At the ML-r2SCAN meta-GGA level, NbV4Li5 [P4/mmm] shows a states at Fermi level of 0.595 per eV per atom.
According to ML-r2SCAN+rVV10 with HSE06 band edges, the SiO2(100) [P41212]/CuPN2(100) [I-42d] interface, lattice match 3 has a conduction offset (film less substrate) of 1.49 eV.
According to ML-r2SCAN+rVV10, the Ta(110) [Im-3m]/HoHg(100) [Pm-3m] interface has a contact potential of 1.29 eV.
At the ML-HSE06 hybrid DFT level, a Bi-on-Te substitution in CoGeTe [Pbca] (remark: further charges may be stable) shows a transition level below conduction band (0/-1) of 0.73 eV.
According to ML-r2SCAN meta-GGA, Ba4PtZn3 [Pmm2] has an interband ε2 (0.75 eV) of 38.5.
According to ML-r2SCAN+U, CoO6ScSr3 [R-3c] has an electron mass (in the ab plane) of 10.7 m_e.
According to ML-r2SCAN+rVV10, CsInTe2 [I4/mcm] has a minimum lattice thermal conductivity of 0.269 W/(m K).
At the ML-r2SCAN meta-GGA level, Sr2Rh4ZnGe3 [P-4m2] shows a sunlight absorbed by an opaque piece of 39.9 %.
According to ML-r2SCAN meta-GGA, B2Zr3 [P4/mbm] (remark: probably metallic, and in good metals electrons carry most of the heat) has a minimum lattice thermal conductivity of 1.29 W/(m K).
According to ML-HSE06+SOC, an AlAs0.5P0.5/In0.625Ga0.375P heterostructure, strained to AlAs0.75P0.25 (001) has an estimated first layer's gap of 1.98 eV.
At the ML-r2SCAN meta-GGA level, Fe2CoGe3S16 [P2] (at 300 K) shows an isochoric heat capacity of 1.70 MJ/(m³ K).
According to ML-r2SCAN meta-GGA, Y2Zn6Zr [C2/m] has an interband ε2 (2 eV) of 15.6.
According to ML-r2SCAN meta-GGA, B4MnMo2W [Amm2] has an elastic constant (C11) of 543 GPa.
According to ML-r2SCAN meta-GGA, Sr3GaAlSn2 [Imm2] has a colour CIELAB (L*) of 73.0.
According to ML-r2SCAN meta-GGA, Cu5Sb4 [C2/m] has a rms Fermi velocity of 8.4 ×10⁵ m/s.
According to ML-r2SCAN meta-GGA, Ba2CaO9Sb2Sr [P63/m] has a hole mass (along c) of 4.1 m_e.